Machine-learning estimates, not calculations

When the nearest-neighbour pair of As occupying one O site and substitutional Ta on the Hf site in monoclinic HfO2 (P21/c) is calculated with ML-HSE06, the complex binding energy for total charge +3 is -0.12 eV.

When a single Ag atom replacing Si next to B substituting for Si in silicon is calculated with ML-estimated HSE06, the charge-conserving binding energy for Ag_Si(+1) + B_Si(-1) + h⁺ → Ag_Si–B_Si(+1) is 0.73 eV.